Estimates, from a fitted model

# ML-estimated bandgap [electron-volts]; ML-estimated modulus of rigidity [GPa]; ML-estimated formation enthalpy [eV/at.]
PRhSe4 1.19 18.0 -0.35
Cs2Sn0.99Fe0.01I5.99 1.28 4.98 -1.06
Yb8Br2O11 3.83 52 -3.50
P0.06Sb0.94S2 1.76 14.6 -0.24
strontium hafnium thallium fluoride Sr2Hf2Tl3F15 5.82 20.0 -3.47
Cd0.9Sn0.1Se 1.78 15.0 -0.67
AgOs0.04Bi0.96SeO 0.92 27.7 -0.67
Te2TlYb 0.85 17.2 -1.06
InBi2S4F 1.37 24.9 -0.79
strontium beryllium fluoride SrBeF4 10.77 28.8 -3.95
Na0.08Li0.92FeP2O7 2.62 45.3 -2.38
Cd3Ga12Sn2P12Se7 1.80 32.7 -0.55
ytterbium holmium nitride Yb0.5Ho0.5N 2.17 101 -1.88
Ga0.938Al0.062As0.19P0.81 2.17 52 -0.51
Li3Ta3(LuO6)2 4.77 68 -3.18
tetragonal MnSiP2 (space group I-42d) 1.70 37.7 -0.41